All values below are estimates from a machine-learned model of what the named method would give, not calculations or measurements. Some random noise has been added.

Based on ML-predicted HSE06, the pair binding strength (energy by which the neutral pair lies below its separate neutral constituents) for a pair of adjacent defects in silicon comprising one Ru atom in an interstitial position and Ta on a host lattice site is estimated at about 2.3 eV.
Our ML-predicted HSE06 estimate of the neutral-pair binding energy (positive when the pair is more stable than its separate neutral parts) for a complex of the Br-on-Si substitution and one Be atom in place of a host Ge atom at nearest-neighbour separation in SiGe is about 2.1 eV.
Q: What is the ML-predicted HSE06 defect-pair binding energy (all species neutral, positive for attraction) for the nearest-neighbour pair of Hf on the Ge sublattice and interstitial S in Ge? A: about 2.26 eV.
For the defect in germanium made by adding one Ru atom in an interstitial position to a cluster of three Al substituted next to a vacancy (remark: all defects neutral), the incremental interstitial binding energy at the ML-predicted HSE06 level of theory is 2.7 eV.
The pair binding energy obtained with ML-predicted HSE06 for the 1NN complex of substitutional Ru on the Ge site with substitutional Be on the Si site in SiGe (F-43m) (remark: all defects neutral) is about 0.4 eV.
For the Se-on-Ge substitution adjacent to an interstitial Sc atom in SiGe, ordered as zinc blende (the real alloy is random) (remark: all defects neutral), the pair binding energy at the ML-predicted HSE06 level of theory is 0.9 eV.
